Rough figures, taken from calculations and perturbed at random.

Next is the Co (10-10)–ML h-BN interface, where approximate r2SCAN+rVV10 puts the work per unit area to rigidly separate the interface at about 0.41 J m⁻².
Density functional theory with approximate r2SCAN+rVV10 with HSE06 band edges puts the electron barrier from Rb$_2$P$_3$ into Y$_2$GeO$_5$ for monoclinic Y$_2$GeO$_5$ (110) grown on orthorhombic Rb$_2$P$_3$ (111) at 0.95 eV.
In the approximate r2SCAN+rVV10 description of the YOF (0001)/Ir (001) interface (remark: this method failed a lab check: a work of adhesion's change between two substrates), the ideal work of separation (W$_{sep}$) is 0.96 J m⁻².
As for P-4m2 InGaSb2(100) [zincblende (110)] on P213 ZrOS(110), the electron barrier from ZrOS into InGaSb$_2$ with approximate r2SCAN+rVV10 with HSE06 band edges comes out at about -1.01 eV.
Going by approximate r2SCAN meta-GGA, the Gibbs energy of GB segregation for titanium containing dissolved lanthanum at 900 kelvin should be -0.50 eV.
This section concerns Sb in place of As at the interface of AlAs on GaAs(001) (0.78×10¹⁴ per cm²), whose change in the band offsets of AlAs relative to GaAs in approximate r2SCAN meta-GGA is about 0.0 eV.
With approximate r2SCAN+rVV10 with HSE06 band edges, the hole barrier from Si$_3$N$_4$ into CuInS$_2$ for hexagonal Si$_3$N$_4$ (10-10) grown on tetragonal CuInS$_2$ (110) is -1.54 eV.
When P-3m1 Sc2C(01-11) on I-42m Cu2HgGeS4(110) (remark: this method failed a lab check: a barrier's change between two metals on one substrate) is treated with approximate r2SCAN+rVV10 with HSE06 band edges, the p-SBH is about 0.9 eV.
Approximate r2SCAN meta-GGA | the O$_{N}$–B$_{Ga}$ complex in wurtzite GaN (#186) | ΔE relative to the closest pair (lowest found, q = +1, d = 3.23 Å) | 0.33 eV
Approximate r2SCAN meta-GGA puts the transition level ε(2+/1+) measured from the VBM for S on P's site next to Si on In's site in zinc-blende InP (F-43m) at 0.6 eV.
Entry for the Ge$_{Zr}$–Al$_{Zr}$ complex in monoclinic ZrO$_2$: approximate HSE06 hybrid DFT pairing energy (isolated defects minus complex) for (Al$_{Zr}$-Ge$_{Zr}$)$^{0}$ from Al$_{Zr}^{0}$ + Ge$_{Zr}^{0}$ = 0.5 eV.
For Ge on Zr's site next to N on O's site in monoclinic ZrO2 (P21/c) (remark: Ge_Zr–N_O(+5) has rearranged away from the named sites), the approximate HSE06 hybrid DFT transition level ε(5+/4+) measured down from the CBM is 4.21 eV.
For a system consisting of 1L-GeH/1L-HfSe$_2$ (remark: unreliable, as it has next to no gap; this method failed a lab check: barrier for holes), the approximate r2SCAN+rVV10 with HSE06 band edges hole barrier from HfSe$_2$ into GeH is -0.68 eV.
Approximate HSE06 hybrid DFT predicts the metastable transition level ε(3-/4-) measured from the VBM for the v$_{Y}$–Ge$_{Y}$ complex in cubic Y$_2$O$_3$ (#206) (remark: Ge_Y–v_Y(-4) may not be converged) to be about 4.0 eV.
The short answer is that the approximate r2SCAN+rVV10 ideal work of separation (W$_{sep}$) for Sc(0001) on TiB(210) (FeB structure) is 3.07 J m⁻².
